# ML estimates for materials that may not exist (not calculations)

sodium yttrium bromide (space group No. 148), T/K = 300
functional: ML-r²SCAN+rVV10
tunnelling percent of conductivity: 30.7